formula	space group	system	theory	frequency below which heat is carried (50%) [cm-1]
NaBaVF6	P312	at 300 K	ML-r2SCAN+U	41.7
diphosphorus pentasulfide	C2/c	at a temperature of 300 K	ML-r2SCAN+rVV10	58.3
barium strontium copper fluoride Ba2SrCu3F14	P21/m	at a temperature of 300 K	ML-DFT-r2SCAN	39.3
BaY3U2Tl6Te12	P1	at a temperature of 300 K	ML-r2SCAN+rVV10	19.1
MoO(As2O7)	C2/m	at a temperature of 300 K	ML-r2SCAN+rVV10	62.3
rubidium dysprosium cadmium telluride RbDyCdTe3	Cmcm	at a temperature of 300 K	ML-r2SCAN+rVV10	30.2
CrOs2IO9	P63	at a temperature of 300 K	ML-DFT-r2SCAN	50.0
Ac4IrS3F10	P-3	at a temperature of 300 K	ML-DFT-r2SCAN	37.5